Machine-learning estimates, not calculations

[surrogate r2SCAN+rVV10] face-centered cubic silver(100)/tetragonal mercuric iodide (001) interface (remark: this method failed a lab check: work of separation): work of separation W_sep = 0.49 J/m^2
[surrogate r2SCAN+rVV10] C15 YRh2(110)/cubic cesium tellurium chloride (110) interface (remark: this method failed a lab check: work of separation): work of separation W_sep = 1.79 J/m^2
[surrogate r2SCAN+rVV10] Pnma FeB(210) on Pnma CsPbBr3(010) (remark: this method failed a lab check: work of separation): work of separation W_sep = 0.74 J/m^2
[surrogate r2SCAN+rVV10] P-3m1 MgBe2N2(10-11) on Fm-3m CdO(100): work of separation W_sep = 1.09 J/m^2
[surrogate r2SCAN+rVV10] α-Al(111)/trigonal palladium thiophosphate (0001) interface (remark: this method failed a lab check: work of separation): work of separation W_sep = 0.38 J/m^2
[surrogate r2SCAN+rVV10] chalcopyrite silver gallium telluride (103)/tetragonal CuBSe2(110) interface: work of separation W_sep = 0.43 J/m^2
[surrogate r2SCAN+rVV10] tetragonal zirconium monosulfide (001)/cubic MgAu(100) interface: work of separation W_sep = 1.02 J/m^2
[surrogate r2SCAN+rVV10] cubic TiW(100) [bcc (100)]/C15 NdMg2(111) interface: work of separation W_sep = 2.59 J/m^2